Task: estimate the ML-r2SCAN+rVV10 result for Li₁₈Ag₆F₁₈N₂ [No. 2].
Answer: estimated direct band gap 1.62 eV